These calculated values have been blurred a little, so none is exact.

Modelling Ti on Hf's site next to interstitial H in HfO2 (Pca21) (remark: some electrons of Ti_Hf–H_i(-6) may be the host's own; Ti_Hf–H_i(-6) may not be converged) with approximate PBE0, one finds that the transition level above valence band (-3/-6) is about 6.48 eV.
For a complex of a missing oxygen atom and substitutional copper on the zinc site in zinc oxide ZnO, the transition level above valence band (+1/-1) at the approximate hybrid DFT (HSE06) level of theory is about 1.81 eV.
The short answer is that the approximate DFT (r2SCAN) transition level above valence band (0/-1) for a complex of substitutional arsenic and substitutional arsenic in cubic diamond (C) (remark: As_C–As_C(0) has rearranged away from the named sites; the host may rearrange around As_C–As_C(0); As_C–As_C(0) may not be converged; As_C–As_C(-1) has rearranged away from the named sites; the host may rearrange around As_C–As_C(-1); As_C–As_C(-1) may not be converged) is about 4.13 eV.
Turning to a complex of a native oxygen interstitial and substitutional aluminum on the gallium site in indium gallium zinc oxide InGaZnO4 (P2/m, chemically ordered alloy), the approximate PBE0 transition level above valence band (+1/0) amounts to 1.5 eV.
If approximate DFT (r2SCAN) is used for a complex of a native carbon interstitial and substitutional gallium on the silicon site in 4H-SiC (P63mc), the resulting transition level above valence band (0/-1) is 1.48 eV.
